ML estimates for real and hypothetical materials (not calculations):

formula  symmetry  case  theory  remark  result
Al6P2N  C2/m  -  ML-r2SCAN meta-GGA  -  ε_2 at 1.25 eV excluding the intraband (Drude) term 29.0
Ca3AsCl3  Pm-3m  O substituting for As, growth conditions giving the lowest defect formation energy  ML-r2SCAN+rVV10 with HSE06 band edges  further charges may be stable  formation energy (charge +1, Fermi level at VBM) -0.25 eV
Mg3Sn6Te14Mo4Ru2  R3  -  ML-r2SCAN+rVV10  -  hydrostatic pressure coefficient of the energy gap 1 meV/GPa
ScGeNbO6  Pbca  -  ML-r2SCAN meta-GGA  -  net magnetic moment μ 0.000 μ_B/atom
Ca4Ag5Ge2  P2/m  -  ML-r2SCAN meta-GGA  -  ε_2 at 1.5 eV excluding the intraband (Drude) term 17.7
Ag2Er2B2TeO10  Pc  -  ML-r2SCAN meta-GGA  -  κ_L,min 1.08 W/(m·K)
RbCuO  Cmcm  -  ML-r2SCAN meta-GGA  -  magnon bandwidth 50 meV
CuAgZn5  P4/mmm  -  ML-r2SCAN meta-GGA  -  ε_2 at 1.5 eV excluding the intraband (Drude) term 10.8
Ca8Mg2In  C2/m  -  ML-r2SCAN meta-GGA  -  reflectivity at 450 nm 54.5 %
NaTcO4  Cmcm  -  ML-r2SCAN meta-GGA  -  density 3.28 g/cm^3
Au2ScSn3Se6  C2/m  -  ML-r2SCAN meta-GGA  -  absorption cross section per unit volume of a small sphere in water from 400 to 700 nm 9.1 μm²/μm³
RuCo3Pd2  P6/mmm  -  ML-r2SCAN meta-GGA  -  VLT (10 nm film) 15.0 %